Output of a DFT surrogate

Ni–W–Al–Nb metallic glass (67 at.% Ni, 13 at.% W, 11 at.% Al and 9 at.% Nb) / ML-DFT (r2SCAN) (remark: a learned potential made the glass) / average number of nearest neighbors per atom 12.3
amorphous Al56Co37B7 at 2.536 g/cm³ / ML-r2SCAN+rVV10 (remark: a learned potential made the glass; the potential biases the coordination) / average number of nearest neighbors per atom 8.3
amorphous Sb12Zr7Se81 / ML-r2SCAN+rVV10 (remark: a learned potential made the glass) / average number of nearest neighbors per atom 2.5
amorphous As37Se24Te39 / ML-r2SCAN+rVV10 (remark: a learned potential made the glass) / average number of nearest neighbors per atom 2.4
Co–Y–Si–B metallic glass (44 at.% Co, 33 at.% Y, 12 at.% Si and 11 at.% B) / ML-DFT (r2SCAN) (remark: a learned potential made the glass) / average number of nearest neighbors per atom 11.1
Ni–Al–Si metallic glass (54 at.% Ni, 7 at.% Al and 39 at.% Si) / ML-DFT (r2SCAN) (remark: a learned potential made the glass) / average number of nearest neighbors per atom 11.2
amorphous Sb25S30Se45 / ML-r2SCAN+rVV10 (remark: a learned potential made the glass) / average number of nearest neighbors per atom 2.3
a-Ge–As–Se (18 at.% Ge, 13 at.% As and 69 at.% Se) / ML-r2SCAN+rVV10 (remark: a learned potential made the glass) / average number of nearest neighbors per atom 2.5
Cu–Ta–P metallic glass (70 at.% Cu, 17 at.% Ta and 13 at.% P) / ML-DFT (r2SCAN) (remark: a learned potential made the glass) / average number of nearest neighbors per atom 11.9
Fe–Cr–B metallic glass (63 at.% Fe, 19 at.% Cr and 18 at.% B) / ML-DFT (r2SCAN) (remark: a learned potential made the glass) / average number of nearest neighbors per atom 12.3
amorphous Mn40Fe32Y28 / ML-DFT (r2SCAN) (remark: a learned potential made the glass) / average number of nearest neighbors per atom 11.8
a-Sb–Se–S (28 at.% Sb, 35 at.% Se and 37 at.% S) / ML-r2SCAN+rVV10 (remark: a learned potential made the glass) / average number of nearest neighbors per atom 2.4
amorphous Fe35Co24B25Si16 / ML-DFT (r2SCAN) (remark: a learned potential made the glass) / average number of nearest neighbors per atom 11.7
amorphous Ag11Se41In48 / ML-r2SCAN+rVV10 (remark: a learned potential made the glass) / average number of nearest neighbors per atom 4.3
a-Ge–Te–Se–S (11 at.% Ge, 40 at.% Te, 41 at.% Se and 8 at.% S) / ML-r2SCAN+rVV10 (remark: a learned potential made the glass) / average number of nearest neighbors per atom 2.3
Ni–C metallic glass (64 at.% Ni and 36 at.% C, density 2.501 g/cm³) / ML-r2SCAN+rVV10 (remark: a learned potential made the glass; the potential biases the coordination) / average number of nearest neighbors per atom 6.8